A fitted model's guesses (not simulated directly).

Within ML-r²SCAN+D3, a-Ga0.18Si0.37Te0.12Se0.33 (remark: a learned potential made the glass) is found to have a formation energy of -0.2 eV/atom.

Within ML-r²SCAN+D3, a-Al0.11Ge0.21Se0.68 (remark: a learned potential made the glass) is found to have a formation energy of -0.3 eV/atom.

amorphous silicon lanthanum oxynitride (La/(Si+La) = 0.11, N/(N+O) = 0.12) was studied in ML-r²SCAN (remark: a learned potential made the glass), where its formation energy equals -2.7 eV/atom.

amorphous As55Ge13Si9Te23 was studied in ML-r²SCAN+D3 (remark: a learned potential made the glass), where its formation energy equals 0.1 eV/atom.

Within ML-r²SCAN+D3, a-Ga–S (30 at.% Ga and 70 at.% S) (remark: a learned potential made the glass) is found to have a formation energy of -0.4 eV/atom.

a-Ge0.51Si0.08S0.41 was studied in ML-r²SCAN+D3 (remark: a learned potential made the glass), where its formation energy equals -0.2 eV/atom.

Within ML-r²SCAN+D3, a-Sb0.32Se0.3S0.38 (remark: a learned potential made the glass) is found to have a formation energy of -0.1 eV/atom.

a-Mg0.65Ti0.31Sc0.04O1.33 was studied in ML-r²SCAN (remark: a learned potential made the glass), where its formation energy equals -2.9 eV/atom.

Within ML-r²SCAN, a-Si0.75Ta0.18Ti0.07O2.09 (remark: a learned potential made the glass) is found to have a formation energy of -2.9 eV/atom.

a-Ga0.12Si0.1Sb0.04Se0.74 was studied in ML-r²SCAN+D3 (remark: a learned potential made the glass), where its formation energy equals -0.3 eV/atom.

a-Si0.52Sr0.28Mg0.12La0.08O1.56 was studied in ML-r²SCAN (remark: a learned potential made the glass), where its formation energy equals -3.1 eV/atom.

Within ML-r²SCAN, a-Ge0.72Ta0.28O2.14 (remark: a learned potential made the glass) is found to have a formation energy of -2.4 eV/atom.

a-Ga0.16Ge0.1Te0.74 was studied in ML-r²SCAN+D3 (remark: a learned potential made the glass), where its formation energy equals -0.1 eV/atom.

amorphous silicon aluminum lanthanum oxynitride (Al/(Si+Al+La) = 0.46, La/(Si+Al+La) = 0.05, N/(N+O) = 0.15) was studied in ML-r²SCAN (remark: a learned potential made the glass), where its formation energy equals -2.7 eV/atom.

Within ML-r²SCAN, amorphous Si51Al49 oxynitride with 36% N (remark: a learned potential made the glass) is found to have a formation energy of -2.3 eV/atom.

Within ML-r²SCAN+D3, a-Ga0.06Si0.31Te0.63 (remark: a learned potential made the glass) is found to have a formation energy of 0.0 eV/atom.

Within ML-r²SCAN, amorphous Sb51Al49 oxynitride with 13% N (remark: a learned potential made the glass) is found to have a formation energy of -2.1 eV/atom.

Within ML-r²SCAN, amorphous silicon aluminum yttrium oxynitride (Al/(Si+Al+Y) = 0.31, Y/(Si+Al+Y) = 0.26, N/(N+O) = 0.35) (remark: a learned potential made the glass) is found to have a formation energy of -2.5 eV/atom.

a-As0.22Sb0.24Te0.23Se0.31 was studied in ML-r²SCAN+D3 (remark: a learned potential made the glass), where its formation energy equals 0.0 eV/atom.

Within ML-r²SCAN+D3, a-Ge0.14As0.15S0.71 (remark: a learned potential made the glass) is found to have a formation energy of -0.1 eV/atom.

a-Si0.64Al0.25Ta0.11O1.93 was studied in ML-r²SCAN (remark: a learned potential made the glass), where its formation energy equals -2.9 eV/atom.

Within ML-r²SCAN, a-Si0.48Ti0.4La0.07Mg0.05O1.92 (remark: a learned potential made the glass) is found to have a formation energy of -3.0 eV/atom.

Within ML-r²SCAN+D3, amorphous Ga24Se35Te41 (remark: a learned potential made the glass) is found to have a formation energy of -0.2 eV/atom.

a-Ga0.18Si0.07As0.31Te0.44 was studied in ML-r²SCAN+D3 (remark: a learned potential made the glass), where its formation energy equals -0.1 eV/atom.